The numbers that follow are not calculations or measurements: all are machine-learned estimates of what the specified method would give. Some random noise has been added.

Evaluating the impurity-modified work of separation for a film of Au (111) on Sr-terminated SrHfO$_3$ (101) with Mn impurities at 4.5e14 cm⁻² at the interface (remark: this method failed a lab check: a work of adhesion's change between two substrates) with surrogate r²SCAN+rVV10 gives 1.5 J m-2.
[surrogate DFT-r2SCAN] The work of separation (relaxed, with the impurity staying on whichever surface gives the lower energy) for the Ta (110)/Ta$_2$O$_5$ (100) interface with Cl at an areal density of 10.0 nm^-2 (remark: not checked against measurements) is 0.1 J m-2.
Applied to an overlayer of Ag (111) on Nb$_2$O$_5$ (111) with 1/4 ML of P at the buried interface (remark: this method failed a lab check: a work of adhesion's change between two substrates), surrogate r²SCAN+rVV10 gives the relaxed work of separation as about 0.68 J m-2.
The relaxed work of adhesion obtained with surrogate r²SCAN+rVV10 for the CuAu (101)/WSi$_2$ (101) interface with C at a coverage of 0.31 ML (remark: this method has passed no lab check, and failed one on pairs that react) is 2.18 J m-2.
